Rough figures, taken from calculations and perturbed at random

1. hafnium(IV) oxide (space group Pca21, orthorhombic), interstitial Sn (Sn(i)) diffusion, polar orthorhombic, q = 0: approximate DFT-r2SCAN migration energy along [1 0 0] 1.5 eV